Properties predicted by machine learning for materials that may not exist

With ML-r2SCAN, we obtain for YTiPd$_{3}$ intermetallic [P2$_{1}$/m] a G of 34 GPa. Calculations on Zr2Ta2SiH3Rh4 [Pnnm] with ML-r2SCAN yield a G of 81 GPa. With ML-r2SCAN, we obtain for the lanthanum gallium telluride La$_{3}$GaTe$_{6}$ [Cmc2$_{1}$] a G of 17 GPa. With ML-r2SCAN, we obtain for MnGaFe$_{2}$Au$_{2}$S$_{8}$ [Imma] a G of 28 GPa. With ML-r²SCAN+U, we obtain for the nickel chromium oxide NiCr$_{2}$O$_{7}$ [P-1] a G of 21 GPa. Calculations on ScAl$_{3}$Co$_{4}$ intermetallic [P2$_{1}$] with ML-r2SCAN yield a G of 90 GPa. With ML-r²SCAN+rVV10, we obtain for YZnBi intermetallic [Cmcm] a G of 35 GPa. With ML-r2SCAN, we obtain for Ti$_{2}$CrIr intermetallic [Fm-3m] a G of 89 GPa. With ML-r2SCAN, we obtain for the strontium oxide Sr$_{12}$O$_{5}$ [P-31m] a G of 10 GPa. Calculations on Cs$_{17}$Rb$_{2}$P$_{2}$I$_{3}$O$_{25}$ [Cmmm] with ML-r2SCAN yield a G of 10 GPa. Calculations on PtGa [P213] with ML-r2SCAN yield a G of 61 GPa. With ML-r²SCAN+rVV10, we obtain for PGaTe [Pnma] a G of 18 GPa.